Surrogate-model predictions

According to ML-r2SCAN+rVV10, Fm-3m K2S(111) on Fm-3m KCl(110) has an interface separation energy of 0.27 J m⁻².
According to ML-r2SCAN+rVV10, Pm-3m YAg(110) on I-43d Sc4C3(110) (remark: this method failed a lab check: work of separation) has an interface separation energy of 2.63 J m⁻².
At the ML-r2SCAN+rVV10 level, I4/mcm Nb5Si3(100) on Pa-3 MgTe2(100) (remark: this method failed a lab check: work of separation) shows an interface separation energy of 2.03 J m⁻².
According to ML-r2SCAN+rVV10, I4/mcm Ir3Si(101) on Im-3m Mo(100) has an interface separation energy of 5.23 J m⁻².
According to ML-r2SCAN+rVV10, Fm-3m YH2(110) on Pa-3 ZnSe2(110) (remark: this method failed a lab check: work of separation) has an interface separation energy of 2.71 J m⁻².
At the ML-r2SCAN+rVV10 level, Pm-3m Cu3Au(111) on R-3m PdCoO2(0001) shows an interface separation energy of 3.92 J m⁻².
According to ML-r2SCAN+rVV10, Fdd2 Ba3P4(100) on P213 FeSi(100) has an interface separation energy of 1.98 J m⁻².
At the ML-r2SCAN+rVV10 level, Pnma SrHfO3(010) on I41/amd BaCu2O2(001) shows an interface separation energy of 2.52 J m⁻².
According to ML-r2SCAN+rVV10, Rh(001)/Fe2P-structured Pd2Si(11−21) (remark: this method has passed no lab check, and failed one on pairs that react) has a work of interfacial separation per unit area of 4.01 J m⁻².
At the ML-r2SCAN+rVV10 level, P6_3/mmc Ho(10-10) on I4/mmm SrGa4(103) shows an interface separation energy of 2.38 J m⁻².
At the ML-r2SCAN+rVV10 level, Pm-3n V3Sb(110) on Fm-3m Co2FeAl(110) shows an interface separation energy of 4.93 J m⁻².
According to ML-r2SCAN+rVV10, Fm-3m Al(111) on Pnma YScO3(110) (remark: this method failed a lab check: work of separation) has an interface separation energy of 1.44 J m⁻².
At the ML-r2SCAN+rVV10 level, I4_1/amd TaBO4(110) on Pnma Sr2Sn(001) shows an interface separation energy of 1.03 J m⁻².
According to ML-r2SCAN+rVV10, Fm-3m PbSe(110) on P63/mmc K3Sb(0001) has an interface separation energy of 0.59 J m⁻².
According to ML-r2SCAN+rVV10, Pm-3m YZn(110) on Fd-3m ScNi2(100) has an interface separation energy of 3.04 J m⁻².
At the ML-r2SCAN+rVV10 level, I4_1md TaP(101) on P4/nmm LaSF(001) (remark: this method failed a lab check: work of separation) shows an interface separation energy of 1.02 J m⁻².